Surrogate-model predictions for possibly hypothetical materials (not calculations)

| Crystal | Symmetry | Case | Method | Result |
|---|---|---|---|---|
| Y2TiRh2 | C2/c | - | ML-r2SCAN meta-GGA | ρλ product along the least favorable axis 28.5 ×10⁻¹⁶ Ω m² |
| TiFe2AsHO8 | P42nm | at 300 K | ML-r2SCAN+U | thermal-conductivity-weighted median phonon lifetime 6.8 ps |